Approximate values from a learned model (not first-principles results).

When MgIn₂F₄ (space group C2/c, #15) is calculated with ML-r2SCAN meta-GGA, the electron band mass is 0.53 m_0.

When C₁₈H₈N₂ (space group P2₁/c, #14) is calculated with ML-r2SCAN+rVV10, the electron band mass is 3.7 m_0.

We ran ML-r2SCAN+U on FeInV₂O₈ (space group Pnnm, #58) and found that its electron band mass is 11.2 m_0.

When Li5VO5 (space group P-1) is calculated with ML-r2SCAN meta-GGA, the electron band mass is 10.7 m_0.

We ran ML-r2SCAN meta-GGA on Hg₃CaZr₄O₁₂ (space group C2, #5) and found that its electron band mass is 0.55 m_0.

When Lu2In4BiBO12 (space group P-3c1) (carriers: electrons) is calculated with ML-HSE06 with spin-orbit coupling where it matters, over all directions, the electron band mass is 0.50 m_0.

When Ra₂TaMoO₆ (space group Imm2, #44) is calculated with ML-r2SCAN+U, the electron band mass is 0.76 m_0.

We ran ML-r2SCAN meta-GGA on LiY₅Te₄W₄O₃₂ (space group P1̄, #2) and found that its electron band mass is 1.99 m_0.

When Mn₂BeAs₂ (space group P4₂/nmc, #137) is calculated with ML-r2SCAN+rVV10, the electron band mass is 0.80 m_0.

When C₅H₅BrCuICo₂ (space group P2₁/c, #14) is calculated with ML-r2SCAN+rVV10, the electron band mass is 7.9 m_0.

We ran ML-r2SCAN+rVV10 on NaSrP (space group Pnma, #62) and found that its electron band mass is 0.36 m_0.

When KTe₂F₉ (space group P1̄, #2) is calculated with ML-r2SCAN+rVV10, the electron band mass is 2.29 m_0.

When Ba₄Li₁₄BeAsN₇ (space group P2₁/c, #14) is calculated with ML-r2SCAN meta-GGA, the electron band mass is 0.72 m_0.

We ran ML-r2SCAN+U on CsGaCrF₆ (space group Imma, #74) and found that its electron band mass is 0.92 m_0.

We ran ML-HSE06 + SOC on Ti₂F₁₃ (space group P1̄, #2) and found that its electron band mass is 12.6 m_0.

When BaP (space group P6̄2m, #189) is calculated with ML-r2SCAN+rVV10, the electron band mass is 0.42 m_0.